Neural-network predictions for real and hypothetical materials (not calculations).

When Ti3FeGa3Pt2 in P-62m, hexagonal is calculated with ML-DFT (r2SCAN), the universal anisotropy factor AU is 0.12.
When HfSn2 in P6_3/mmc, hexagonal is calculated with ML-DFT (r2SCAN), the universal anisotropy factor AU is 0.3.